# A fitted model's guesses for known or invented materials

When MnIn2TeSe3 (space group P1) is calculated with ML-r2SCAN+rVV10 and PBEsol+U, the size of hydrostatic d is 0.84 pC/N.
When CaHgZn2Se4 (space group I-42m) is calculated with ML-r2SCAN+rVV10 and r2SCAN, the size of hydrostatic d is 0.00 pC/N.
We ran ML-r2SCAN+U and HSE06 on Ti12Zn3Co6O28 (space group Cc) and found that its size of hydrostatic d is 0.61 pC/N.
When SrZr(AsO4)2 (space group I-4m2) is calculated with ML-r2SCAN meta-GGA, the size of hydrostatic d is 0.19 pC/N.
When NaNd2AgSe4 (space group R3m) is calculated with ML-r2SCAN+rVV10 and r2SCAN, the size of hydrostatic d is 0.82 pC/N.
When AgCdGaO3 (space group P63) is calculated with ML-r2SCAN+rVV10 and r2SCAN, the size of hydrostatic d is 0.64 pC/N.
We ran ML-r2SCAN+U and HSE06 on BaCo(BO3)F2 (space group P63) and found that its size of hydrostatic d is 3.21 pC/N.
When Sc2Te3 (space group Cc) is calculated with ML-r2SCAN+rVV10 and r2SCAN, the size of hydrostatic d is 3.87 pC/N.
We ran ML-r2SCAN+rVV10 and r2SCAN on GaGeAsSe (space group P3m1) and found that its size of hydrostatic d is 1.55 pC/N.
We ran ML-r2SCAN+U and HSE06 on PbBi2FeO6 (space group R3) and found that its size of hydrostatic d is 23.52 pC/N.
We ran ML-r2SCAN+rVV10 and r2SCAN on Ba2MgBi2 (space group Cmc21) and found that its size of hydrostatic d is 7.48 pC/N.
When Bi2Te3 (space group Cc) is calculated with ML-r2SCAN+rVV10 and r2SCAN, the size of hydrostatic d is 7.14 pC/N.
When CsGe3TaO9 (space group P-6c2) is calculated with ML-r2SCAN meta-GGA, the size of hydrostatic d is 0.00 pC/N.
When LiAlSi (space group F-43m) is calculated with ML-r2SCAN meta-GGA, the size of hydrostatic d is 0.02 pC/N.
We ran ML-r2SCAN meta-GGA on YInV2O8 (space group I-4m2) and found that its size of hydrostatic d is 0.02 pC/N.
When CuGaGeS4 (space group I-4) is calculated with ML-r2SCAN meta-GGA, the size of hydrostatic d is 0.02 pC/N.
When SrGaAlO4 (space group C2) is calculated with ML-r2SCAN meta-GGA, the size of hydrostatic d is 6.47 pC/N.
When Ca2NbZrO6 (space group Pc) is calculated with ML-r2SCAN and HSE06, the size of hydrostatic d is 1.59 pC/N.
We ran ML-r2SCAN meta-GGA on Zr3O3N2 (space group Cm) and found that its size of hydrostatic d is 1.37 pC/N.
When FeRuPO6 (space group P42nm) is calculated with ML-r2SCAN+U and HSE06, the size of hydrostatic d is 0.58 pC/N.
We ran ML-r2SCAN+rVV10 and r2SCAN on Zn2Sn2AsP3 (space group C2) and found that its size of hydrostatic d is 0.28 pC/N.
When SiSeO (space group Ima2) is calculated with ML-r2SCAN+rVV10 and r2SCAN, the size of hydrostatic d is 2.21 pC/N.
We ran ML-r2SCAN+rVV10 and r2SCAN on Ag2GeSe2S (space group Cmc21) and found that its size of hydrostatic d is 2.27 pC/N.
We ran ML-r2SCAN meta-GGA on CaB2N6 (space group Fmm2) and found that its size of hydrostatic d is 2.96 pC/N.